- Ta28Cr2Cu21Pd3 (space group P-3m1): ML-r2SCAN formation energy 0.0 eV per atom